Crystal & Symmetry & Theory & Bulk modulus [GPa] \\
\hline
trigonal Sr$_{3}$ScNb$_{2}$O$_{9}$ & P$\bar{3}$m1 & ML-r2SCAN & 173 \\
TmCuGa & P-62m & ML-r2SCAN & 98 \\